Estimated by a model fitted to DFT

Calculations on the F–Li complex (F_{P}–Liᵢ) in InP (indium phosphide) with ML-predicted hybrid DFT (HSE06) (remark: shallow levels aren't counted) yield a transition level ε(1+/3+) measured from the VBM of 0.49 eV.
Calculations on the Mo–Se complex (MoZr–SeO) in monoclinic O₂Zr (P2₁/c) with ML-estimated hybrid DFT (HSE06) (remark: shallow levels aren't counted) yield a transition level ε(4+/6+) measured from the VBM of 0.52 eV.
With ML-hybrid DFT (HSE06), we obtain for the C–vacancy complex (CO–VO) in hexagonal La₂O₃ (P3̄m1) (remark: shallow levels aren't counted) a transition level ε(4-/2-) measured from the VBM of 5.24 eV.
Calculations on the Ge–H complex (Ge_{B}–Hᵢ) in cubic AsB with surrogate hybrid DFT (HSE06) (remark: shallow levels aren't counted) yield a transition level ε(0/1+) measured from the VBM of 0.29 eV.
With ML-estimated hybrid DFT (HSE06), we obtain for C on N's site next to interstitial N in wurtzite GaN (P63mc) (remark: shallow levels aren't counted) a transition level ε(1-/0) measured from the VBM of 2.98 eV.
Calculations on the Ag–vacancy complex (AgGa–VGa) in monoclinic Ga₂O₃ with ML-estimated hybrid DFT (HSE06) (remark: shallow levels aren't counted) yield a transition level ε(3-/2-) measured from the VBM of 2.41 eV.
With ML-hybrid DFT (HSE06), we obtain for the Fe–N complex (FeIn–NO) in cubic In₂O₃ (remark: shallow levels aren't counted) a transition level ε(0/1+) measured from the VBM of 1.95 eV.
With ML-predicted hybrid DFT (HSE06), we obtain for the Zr–Na complex (Zr_{Hf}–Naᵢ) in monoclinic HfO₂ (remark: shallow levels aren't counted) a transition level ε(1-/0) measured from the VBM of 5.45 eV.
With estimated hybrid DFT (HSE06), we obtain for the C–Cu complex (Cᵢ–Cuᵢ) in Si (remark: shallow levels aren't counted) a transition level ε(0/1+) measured from the VBM of 0.45 eV.
Calculations on the Ca–S complex (CaSi–SO) in α-quartz O₂Si (P3₂21) with estimated hybrid DFT (HSE06) (remark: shallow levels aren't counted) yield a transition level ε(0/1+) measured from the VBM of 2.67 eV.
With ML-hybrid DFT (HSE06), we obtain for the Ge–Si complex (Ge_{C}–Siᵢ) in 4H-CSi (P6₃mc) (remark: shallow levels aren't counted) a transition level ε(0/1+) measured from the VBM of 2.35 eV.
With estimated hybrid DFT (HSE06), we obtain for P on Ge's site next to Sn on Si's site in zinc-blende SiGe (F-43m) (an ordered alloy) (remark: shallow levels aren't counted) a transition level ε(0/1+) measured from the VBM of 1 eV.